According to ML-r2SCAN+rVV10 with HSE06 band edges, a HgI2(001)/CaSc2O4(001) stack has a valence offset (film less substrate) of 0.43 eV.
According to ML-r2SCAN+rVV10 with HSE06 band edges, RuAl(110) on SnO(001) (litharge structure) has an electron barrier of -0.20 eV.
At the ML-r2SCAN meta-GGA level, Mn2 Mo1 P1 S2(031) (Ibam, orthorhombic) shows a surface energy of 0.57 J/m2.
At the ML model of a learned potential level, amorphous Ge21Sb19Se60 shows a density of 4.67 g/cm³.
According to ML-r2SCAN, from the Fermi surface, Al1 Ge3 Mo2 (P1, triclinic) has a mean plasma frequency of 2.15 eV.
According to ML-r2SCAN meta-GGA, O5 Se1 Sm2(110) (Cmcm, orthorhombic) (remark: 4f levels left out) has an ionization potential of 6.19 eV.
At the ML-r2SCAN+rVV10 level, a film of Pt(001) on bixbyite-type Y2O3(110) (remark: this method failed a lab check) shows a work of separation of 1.76 J/m².
According to ML-HSE06 + spin-orbit coupling, the interface of Zn0.375Cd0.625S0.6875Te0.3125 with InxGa1−xAs (x = 0.6875) (substrate: InP(001)) (remark: this method failed a lab check) has an electron barrier from the first layer into the second of -0.44 eV.
According to ML-r2SCAN+rVV10, the (010) surface of Ac3BiC4S9 (Pca21) has an ionization potential of 5.67 eV.
According to ML-r2SCAN meta-GGA, Cu4 Ga4 Ti3(015) (Immm, orthorhombic) has a surface energy of 1.69 J/m2.
At the ML-r2SCAN meta-GGA level, Bi1 Nb1 Ti6 (C2/m, monoclinic) shows a bulk modulus of 109 GPa.
According to ML-r2SCAN meta-GGA, NaBiTi2O2F8 (P1) has an electron effective mass of 9.2 m_e.
According to ML-r2SCAN meta-GGA, Hf1 Mg1 Ni1 Sb4 Zr1 (Imm2, orthorhombic) (remark: without LO-TO splitting) has a highest zone-center phonon of 247 cm-1.
According to ML-r2SCAN meta-GGA, non-crystalline Co0.95Nb0.05 (remark: a learned potential made the glass; the modulus is about 15% above a fully relaxed glass's) has a Young's modulus of 161 GPa.
At the ML-r2SCAN+rVV10 with HSE06 band edges level, WSi2(110) on top of CdO(100) (remark: this method failed a lab check) shows an electron barrier of -1.02 eV.
According to ML-HSE06 with spin-orbit coupling, Lu1 S2 (P2_1/c, monoclinic) has an estimated band gap of 1.05 eV.
At the ML-r2SCAN+rVV10 level, CaSc2O4(100)/Ta5B6(010) (remark: this method failed a lab check) shows a work of separation of 1.71 J/m².
At the ML-r2SCAN meta-GGA level, the (102) surface of Nb19Os5 (Pmmm) shows a surface energy of 2.89 J/m2.
At the ML-r2SCAN+rVV10 with HSE06 band edges level, 1L-WSi2N4 contacted by Td-MoTe2 (remark: this method failed a lab check) shows an electron barrier of 1.68 eV.
At the ML-r2SCAN with HSE06's shift level, amorphous Co20Te26S54 (remark: a learned potential made the glass; this method failed a lab check) shows an estimated Tauc gap of 1.19 eV.
According to an ML model of a dielectric-dependent hybrid + spin-orbit coupling, the interface of KNbO3 with NaTaO3 (substrate: SrSnO3(001)) (remark: this method failed a lab check) has a hole barrier from the first layer into the second of 0.24 eV.
According to ML-HSE06 hybrid DFT, V_Ag in Ag3 Au1 S2 (I4_132, cubic) (remark: further charges may be stable) has a transition level above valence band (0/-1) of 0.00 eV.
At the ML-r2SCAN meta-GGA level, TiSn in contact with Al2O3 (remark: a learned potential made the glass) shows a unrelaxed work of separation of 0.88 J/m².
At the ML-r2SCAN+rVV10 level, LiZn3InS5 (P1) shows a mean lattice thermal conductivity with one isotope of each element at 300 K by the Boltzmann equation in r2SCAN of 11.4 W/(m K).
According to ML-r2SCAN meta-GGA, Cs2 Cu1 Fe3 O6(010) (P-1, triclinic) has an ionization potential of 2.88 eV.
At the ML-r2SCAN meta-GGA level, ZnMg3Po4 (I-42m) (temperature: 300) shows a mean lattice thermal conductivity with one isotope of each element at 300 K by the Boltzmann equation in r2SCAN of 5.6 W/(m K).
At the ML-r2SCAN meta-GGA level, amorphous Ge93Ta7 oxide (remark: a learned potential made the glass) shows a formation energy of -2.18 eV/atom.
According to an ML model of a learned potential, Si0.96Al0.04Ox glass has a density of 2.18 g/cm³.
At the ML-GGA-PBEsol level, Ti3RuSe6 (R-3) shows a resistivity at 300 K of 121 μΩ cm.
According to ML-r2SCAN+rVV10 with HSE06 band edges, CuAu(101) on Sr-ended SrHfO3(010) (orthorhombic perovskite structure) has an electron barrier of 3.04 eV.
According to ML-r2SCAN meta-GGA, Co2 La2 Zn3(10-1) (C2/m, monoclinic) has a work function of 3.11 eV.
According to ML-r2SCAN meta-GGA, Mn2 Re5(110) (P4/mbm, tetragonal) has a work function of 4.60 eV.